Learned estimates of DFT results for materials that may not exist (not calculations):

When an orthorhombic PtF₄ (100)/orthorhombic KCuO₂ (010) junction is calculated with ML-r²SCAN+rVV10 with HSE06 band edges, the VBO (film − the substrate) is -1.00 eV.
When non-crystalline Ta₀.₇₆Hf₀.₁₉Al₀.₀₅O₂.₃₅₅ is calculated with ML-r²SCAN+rVV10 (remark: a learned potential made the glass), the ρ is 7.70 g/cm³.
We ran ML-r2SCAN meta-GGA on the (001) surface of NaY5Mg2Si6Ge2 (space group I4/mmm) and found that its work function φ is 2.37 eV.
We ran ML-r²SCAN+D3 on non-crystalline As₁₂Ga₉Sb₂₅Se₅₄ (remark: a learned potential made the glass) and found that its ΔEf is -0.22 eV/atom.
We ran ML-r2SCAN meta-GGA on the (010) surface of Ba₇CuO₂(O₂)₇ (space group #8) and found that its VBM depth below vacuum is 3.87 eV.
We ran ML-DD-r²SCANH with spin-orbit coupling on MgBe₂Se₃ (space group #9) and found that its predicted energy gap is 4.20 eV.
We ran ML-r2SCAN meta-GGA on non-crystalline Al₀.₄₉Zr₀.₃₁Hf₀.₂OxNy (N/(N+O) = 0.38) (remark: a learned potential made the glass) and found that its εs is 17.9.
When Cu₃GeTe₃S (space group #5) is calculated with ML-r2SCAN meta-GGA, the formation enthalpy is -0.18 eV/atom.
When a-Mg₃₉Ni₉Ti₅₂ is calculated with ML-r2SCAN meta-GGA (remark: a learned potential made the glass), the energy of formation is 0.11 eV/atom.
When W2CuSn (space group P3m1) is calculated with ML-r2SCAN meta-GGA, the ωp is 4.70 eV.
When a film of Ti₃Rh₅ on AlGaSb₂ (001) is calculated with ML-r2SCAN meta-GGA, the interfacial energy per unit area (γ_int) is 0.51 J/m^2.
We ran ML-r2SCAN meta-GGA on a single In ↔ Pt site swap in La₃Pt₂In₂ (space group #57) (charge: 0) and found that its antisite pair formation energy (nearby sites) is 0.97 eV.
When Y₄ZrSb₅ (space group #139) is calculated with ML-r²SCAN+rVV10, the formation enthalpy is -1.24 eV/atom.
We ran ML-r2SCAN meta-GGA on Ca₆MgRu₂ (space group #12) and found that its formation enthalpy is 0.02 eV/atom.
When amorphous Si39Se61 is calculated with ML-r²SCAN+D3 (remark: a learned potential made the glass), the ΔEf is -0.36 eV/atom.
We ran ML-r2SCAN meta-GGA on the (100) surface of ZrCuSi₂ (space group #129) and found that its work function φ is 4.36 eV.